Approximate values: calculated results with some random noise added.

We consider cubic BaO(100) on an orthorhombic RuAs2(101) substrate, for which the approximate r²SCAN+rVV10 with HSE06 band edges Ec(film) - Ec(substrate) is about 0.23 eV.
Based on approximate r²SCAN (Ansatz, on a learned potential's structure, mesh ang: 24, spin orbit: True), the per-defect segregation energy for the Σ11(113) boundary of iridium with O solute in interstice 1 is estimated at -1.78 eV.
Method: approximate r²SCAN+rVV10 with HSE06 band edges; property: Ec(top layer) - Ec(bottom layer); structure: InOBr on ZrSeS; value: 0.51 eV.
Next is hexagonal CdSe(10-10) on a hexagonal GaS(0001) substrate, where approximate r²SCAN+rVV10 with HSE06 band edges puts the Ev(film) - Ev(substrate) at about 1.0 eV.
For diffusion of Zn-site Ni via Zn vacancies in zincblende ZnTe (F-43m, q = -2, unpaired electrons: 2), the 3D migration barrier at the approximate r2SCAN level of theory is 0.9 eV.
The ΔE_seg (Al0.5Ga0.5As bulk → interface) for Al- or Ga-site B at the Al0.5Ga0.5As-on-GaAs(001) interface (1.56×10¹⁴ per cm²), according to approximate r2SCAN, is about -0.11 eV.
The approximate r2SCAN value of the upper bound on the 3D migration barrier for Au_i migration in ordered crystalline InGaZnO4 (P2/m, q = +1) (remark: r2SCAN's barrier changed by +0.31 eV from the smaller supercell to the larger, so it may not be converged in the cell's size) is 2.9 eV.
For reference, the approximate HSE06 binding energy Eb (Sc_Hf′ + Li_i^× → (Sc_Hf–Li_i)′, positive if bound) for Sc substituting for Hf paired with a Li interstitial defect in monoclinic HfO2 (remark: some electrons of Sc_Hf–Li_i(-1) may be the host's own) is 0.11 eV.
If you need the upper bound on the 3D migration barrier for Cr migration by the interstitial mechanism in SnO (P4/nmm, tetragonal, charge 0, unpaired electrons: 2) (remark: At the lowest form or the saddle a carrier is only weakly bound, and spreads over much of the supercell; If the spin changes on the way, to 4 unpaired electrons, the barrier in r2SCAN in the smaller cell could be as low as 1.52 eV), approximate r2SCAN gives 2.4 eV.
